These notes report only estimates from a machine-learned model of what the named methods would give, not calculations or measurements. Some random noise has been added.

The value we adopt for the ML-r2SCAN meta-GGA relaxed work of separation of NiGe(011) coated with Au(111), with a sheet density of 4.7e14 boron atoms per cm² at the boundary (remark: not checked against measurements) is 1.23 J/m².
Result for the interface between Rh(111) and β-gallia-structured Ga2O3(010) containing 8.7e14 atoms/cm² of aluminum (remark: this method failed a lab check: a work of adhesion's change between two substrates), ML-r2SCAN+rVV10 level, film-substrate work of separation (including relaxation, with the impurity remaining on the surface where it is more stable): 2.8 J/m².
In the case of Ag(001)/V-ended SrVO3(001) with 1.2e15 atoms/cm² of boron between film and substrate (remark: this method has passed no lab check, and failed one on pairs that react), the interfacial work of separation from ML-r2SCAN+rVV10 is about 2.1 J/m².
This section concerns Ag(001) on Al-ended Ti2AlN(0001) with a sheet density of 1.4e15 manganese atoms per cm² trapped beneath the film (remark: not checked against measurements), whose work of separation (relaxed separated slabs minus the joined interface, per unit area, with the impurity on its preferred side) in ML-r2SCAN meta-GGA is 2.1 J/m².
The entry for Sn(100) on YF3(001) with fluorine at an areal density of 9.2 nm^-2 trapped beneath the film (remark: not checked against measurements) records the ML-r2SCAN meta-GGA interfacial work of separation (both surfaces relaxed, impurity retained by the one that binds it more strongly) as about 0.66 J/m².
The entry for Ta(110) on Nb2O5(111) with 6.9e14 chlorine atoms per square centimetre where the two meet (remark: not checked against measurements) records the ML-r2SCAN meta-GGA relaxed interfacial work of separation as 0.1 J/m².
For the relaxed interfacial work of separation of TiAl(101) on Pd-ended PdCoO2(0001) with chlorine at 8.8 atoms per nm² between them (remark: this method has passed no lab check, and failed one on pairs that react), ML-r2SCAN+rVV10 yields about 1.31 J/m².
According to ML-r2SCAN meta-GGA, the relaxed work of separation (cost per unit area of detaching the film, with the impurity on the more favourable face) for the Pd(111)-on-polar orthorhombic hafnia-structured HfO2(210) interface carrying 14.0 atoms/nm² of sulfur (remark: not checked against measurements) equals 0.4 J/m².
In ML-r2SCAN+rVV10, the work of adhesion (energy per area to part the interface into relaxed surfaces, leaving the impurity where the energy is lower) associated with corundum-structured Al2O3(11-20) coated with Pd(001), with 4.2e14 atoms/cm² of carbon at the boundary (remark: this method failed a lab check: a work of adhesion's change between two substrates) is 0.78 J/m².
Note on the interface between Nb(110) and tetragonal zirconia-structured ZrO2(101) containing fluorine at 0.33 monolayer coverage (remark: not checked against measurements): work of adhesion (energy per area to part the interface into relaxed surfaces, leaving the impurity where the energy is lower) with ML-r2SCAN meta-GGA is about 1.1 J/m².
The ML-r2SCAN meta-GGA value of the relaxed film-substrate work of separation for an overlayer of Zn(0001) on C49-structured TiSi2(001) with fluorine at a coverage of 1/2 ML at the buried interface (remark: not checked against measurements) is 0.3 J/m².
In ML-r2SCAN meta-GGA, the work of adhesion (energy per area to part the interface into relaxed surfaces, leaving the impurity where the energy is lower) associated with the Ag(111)/PtCoO2(01-12) junction incorporating boron at an areal density of 12.7 nm^-2 (remark: not checked against measurements) is 0.95 J/m².
We report the ML-r2SCAN+rVV10 relaxed work of adhesion for Al(111) on Ti-ended Ti5Si3(0001) with a sheet density of 6.3e14 carbon atoms per cm² trapped beneath the film (remark: this method has passed no lab check, and failed one on pairs that react) as 2.3 J/m².
